Surrogate-model predictions

compound  space group  system  method  result
rutile SnO2  -  complex of Ca at a site normally held by Sn and Hf at a site normally held by Sn at nearest-neighbour separation  ML-estimated HSE06  energy gain upon Ca_Sn(-2) + Hf_Sn(0) → Ca_Sn–Hf_Sn(-2) 0.23 eV
β-Si3N4  -  Nb substituting for Si beside a Cd atom occupying a Si site  estimated HSE06  binding energy at E_F = the conduction band's bottom -0.94 eV
bixbyite In2O3  -  S_O-O_i pair  ML-predicted HSE06  binding energy (Fermi level at mid-gap) 1.98 eV
zinc-blende SiC  -  single Ru atom replacing Si and an extra N atom between lattice sites on neighbouring sites  ML-estimated HSE06  binding energy, neutral complex from neutral partners 1.59 eV
Hf0.5Zr0.5O2 in hafnia's polar orthorhombic form, with Hf and Zr in alternate (001) planes  -  complex of the Hf interstitial and the F_O substitutional defect at nearest-neighbour separation  estimated HSE06  energy released by the reaction F_O(+1) + Hf_i(+3) → F_O–Hf_i(+4) -0.46 eV
2H-AlN  -  nearest-neighbor pair of an O_N substitution and Fe substituting for Al  ML-predicted HSE06  binding energy with pair and constituents neutral 3.11 eV
bulk 2H-WSe2  -  one Cl atom in an interstitial position in the first coordination shell of an extra Be atom between lattice sites  ML-predicted HSE06  neutral binding energy 0.91 eV
zinc-blende CdTe  F-43m  nearest-neighbor pair of an extra, interstitial manganese atom and substitutional bromine on the tellurium sublattice  surrogate HSE06  binding energy with the Fermi level at the valence band's top -0.52 eV
zinc-blende BAs  -  first-neighbour pair formed by Cu at an interstitial site and Ag at a site normally held by B  ML-HSE06  binding energy of the -1 complex 1.45 eV
α-Al2O3  -  complex of a single Be interstitial and one N atom in place of a host O atom at nearest-neighbour separation  ML-HSE06  binding energy (positive if they attract) (Fermi level at the conduction band's bottom) 0.25 eV
diamond cubic Si  Fd-3m  substitutional Be on the Si sublattice next to a Ga_Si substitution  surrogate HSE06  energy lowering upon pairing, Be_Si(-2) + Ga_Si(-1) + 2 h⁺ → Be_Si–Ga_Si(-1) 0.3 eV
diamond  -  Mg on C's site next to Sb on C's site  estimated HSE06  charge-conserving binding energy for Mg_C(0) + Sb_C(+1) → Mg_C–Sb_C(+1) 4.33 eV
monoclinic HfO2  -  complex of substitutional Ag on the Hf sublattice and C replacing a Hf atom  estimated HSE06  binding energy (positive if they attract) (Ag_Hf(-2) + C_Hf(0) → Ag_Hf–C_Hf(-2)) 1.21 eV
SiGe, ordered as zinc blende (the real alloy is random)  -  nearest-neighbour configuration of Co at an interstitial site and an interstitial H atom  surrogate HSE06  fixed-charge binding energy (q = 0) 0.85 eV
bulk 2H-MoS2  -  Nb on Mo's site next to interstitial Fe  ML-estimated HSE06  E_B (neutral) 1.8 eV
bulk hexagonal BN  -  carbon atom occupying a nitrogen site paired with a potassium atom at an interstitial site  ML-HSE06  binding energy (positive if they attract) (between neutral defects) 4.49 eV
hexagonal La2O3  -  one Cr atom in an interstitial position next to a single H interstitial  ML-predicted HSE06  stabilization energy of the pair in Cr_i(+1) + H_i(+1) → Cr_i–H_i(+2) 0.07 eV
wurtzite GaN  -  single Be interstitial as a nearest neighbour of interstitial Be  surrogate HSE06  fixed-charge binding energy (q = +1) -0.05 eV
α-quartz SiO2  -  1NN complex of a single K interstitial with interstitial Cu  surrogate HSE06  neutral-state association energy 4.17 eV
monoclinic ZrO2  -  nearest-neighbor pair of an extra, interstitial oxygen atom and tin replacing a zirconium atom  surrogate HSE06  binding energy with the Fermi level at the conduction band's bottom -0.2 eV
bixbyite Y2O3  -  V_O defect with the P-on-O substitution as its nearest neighbour  estimated HSE06  equilibrium binding energy at the conduction band's bottom 0.18 eV
zincite (ZnO)  -  Hf on Zn's site next to S on O's site  ML-estimated HSE06  equilibrium binding energy at the conduction band's bottom -0.25 eV
beta-Ga2O3  C2/m  nearest-neighbor pair of substitutional Si on the O sublattice and S in place of one O atom  ML-estimated HSE06  binding energy of the neutral pair 0.67 eV
rutile TiO2  P42/mnm  substitutional Zn on the Ti sublattice paired with a Be_i interstitial  ML-estimated HSE06  binding energy, neutral complex from neutral partners 5.76 eV
zinc-blende InP  F-43m  complex of C at a P site and substitutional Li on the In sublattice  surrogate HSE06  binding energy of the -2 complex -0.13 eV
cuprite Cu2O  -  first-neighbour pair formed by the O vacancy and N occupying one O site  estimated HSE06  binding energy for N_O(-1) + v_O(0) → N_O–v_O(-1) 0 eV
zircon, ZrSiO4  -  complex of one Zn atom in place of a host Si atom and substitutional P on the O site at nearest-neighbour separation  estimated HSE06  binding energy (positive if they attract) (P_O(+5) + Zn_Si(0) → P_O–Zn_Si(+5)) 4.72 eV
crystalline InGaZnO4, with Ga and Zn ordered in rows  -  Ag on In's site next to Sc on In's site  estimated HSE06  binding energy of the -2 complex 0.1 eV
alpha-BeO  -  B on Be's site next to Cl on O's site  estimated HSE06  energy released by the reaction B_Be(-4) + Cl_O(+1) → B_Be–Cl_O(-3) 4.69 eV
zinc-blende ZnTe  -  B-on-Zn substitution with the H interstitial as its nearest neighbour  surrogate HSE06  binding energy of the complex formed via B_Zn(+1) + H_i(-1) → B_Zn–H_i(0) 1.23 eV
zinc-blende GaAs  -  complex of P substituting for Ga and B at a site normally held by Ga at nearest-neighbour separation  estimated HSE06  energy gain upon B_Ga(0) + P_Ga(+2) → B_Ga–P_Ga(+2) -0.04 eV